Estimates for ideal, clean interfaces

When a cubic ZrO2(110)/tetragonal CuAlS2(110) junction is calculated with estimated r2SCAN+rVV10, the work of separation is 1.75 J/m².